Approximate values from a learned model for materials that may not exist:

Formula  Space group  Case  Functional  Remark  Result
orthorhombic zinc silicate  Pnma, No. 62  point defect Al_Zn, growth conditions most conducive to defect formation  ML-r2SCAN with HSE06 band edges  further charges may be stable  defect formation energy at mid-gap -0.41 eV
triclinic O5 P1 Pt1 Ta1(101) surface  P-1, No. 2  from the bulk band edges  ML-HSE  -  ionization potential (IP) 6.97 eV
Zn0.5625Cd0.4375Se/In0.5Al0.5As on Zn0.625Cd0.375Se(001)  -  -  ML-HSE06+SOC  this method failed a lab check  ΔEv (Zn0.5625Cd0.4375Se relative to In0.5Al0.5As) -0.63 eV
amorphous Ta0.8Mg0.2O2.2 on 4H-SiC  -  -  ML-r2SCAN with hybrid band edges  a learned potential made the glass; this method failed a lab check  ΔEc (Ta0.8Mg0.2O2.2 relative to 4H-SiC) 0.42 eV
orthorhombic Ba3 Ge1 Mg1 N4  Pnna, No. 52  -  ML-r²SCAN  -  estimated energy band gap 1.80 eV
Ga  Pm-3n  dilute Hf solute  ML-r²SCAN  -  solution energy relative to the elemental solute -0.69 eV
Si5Te2S8  I-4  (100) surface  ML-r²SCAN  -  ionization potential (IP) 5.81 eV
hexagonal ordered Cd0.75Zn0.25Cr2S4  P63mc, No. 186  -  ML-r2SCAN, averaged at 300 K, over all directions  -  mean hole effective mass mh* 4.8 mₑ